Values estimated by a neural network for known or invented materials.

Calculations on P63/m Ba4Ta2O9(10-10) on F-43m InP(110) with ML-r2SCAN+rVV10 (remark: this method failed a lab check) yield a work of separation of 0.61 J m⁻².

With ML-r2SCAN+rVV10, we obtain for mercury zinc oxide (HgZn<sub>2</sub>O<sub>3</sub>) [P-1, No. 2] a bulk modulus of 86 GPa.

Calculations on rubidium vanadium oxide (Rb<sub>5</sub>V<sub>3</sub>O<sub>10</sub>) [P4<sub>1</sub>2<sub>1</sub>2, No. 92] with ML-DFT-HSE06 yield a predicted band-gap energy of 4.76 eV.

With an ML model of the study of a defect (r2SCAN+rVV10, against HSE06's band edges), we obtain for interstitial H in InGa3As4 [I-42m] (remark: further charges may be stable) a formation energy of the defect with the Fermi level at mid-gap, under growth conditions that favour it of 1.98 eV.

With ML-DFT-r2SCAN, we obtain for the W<sub>3</sub>Ga–a-ZrO<sub>2</sub> interface (remark: a learned potential made the glass; this method failed a lab check) an effective work function of 4.10 eV.

Calculations on the (1 1 -1) facet of cadmium tin mercury selenide (CdSnHgSe<sub>4</sub>) [C2/c, No. 15] with ML-r2SCAN+rVV10 yield an ionization potential of 5.80 eV.

With ML-r2SCAN+rVV10, we obtain for (Si<sub>6</sub>H<sub>16</sub>O<sub>3</sub>N<sub>2</sub>)Cl<sub>2</sub>·H<sub>2</sub>O [P1, No. 1] a shear modulus μ of 5.7 GPa.

Calculations on a neutral Sn vacancy in CoSn3 [I41/acd] (Sn-rich) with ML-DFT-r2SCAN yield an energy of formation of 0.79 eV.

With ML-DFT-r2SCAN, we obtain for calcium rhenium nitride (CaReN<sub>3</sub>) [C2/c, No. 15] a high-frequency dielectric constant ε<sub>∞</sub> (r2SCAN) of 5.73.

Calculations on TaRhPt<sub>3</sub> intermetallic [C2/c, No. 15] with ML-DFT-r2SCAN yield a bare plasma frequency ω<sub>pl</sub> of 3.31 eV.

Calculations on Bi(0001) deposited on β-YF3-type YF<sub>3</sub>(001) with ML-r2SCAN+rVV10 (remark: this method failed a lab check) yield a work of separation of 0.30 J m⁻².

Calculations on barium lead titanium oxide (BaPbTi<sub>2</sub>O<sub>6</sub>) [Amm2, No. 38] with ML-DFT-r2SCAN yield a shear modulus μ of 52 GPa.